| Formula | Space group | Functional | Result |
|---|---|---|---|
| Sn₈SiS₈C₇Sr₈F₈ | Cm | ML-HSE06+D3 | estimated Eg (with SOC) 2.06 eV |
| GaPt₄Zr₅ | P4/mmm | ML-r2SCAN meta-GGA | atomic volume 18.6 Å³ per atom |
| Bi₂In₃Mg₂BrN₂O₆ | P1̄ | ML-r2SCAN meta-GGA | κ_min 0.751 W/m-K |
| CaS₃O₁₀ | P2₁/c | ML-r2SCAN meta-GGA | E_coh (SOC) 4.55 eV per atom |